# Learned estimates of DFT results for materials that may not exist (not calculations)

Compound  Space group  Theory  Interband part of Im ε(ω) at a photon energy of 0.75 eV
Mg3Pd3Zn  R-3m  ML-r2SCAN meta-GGA  55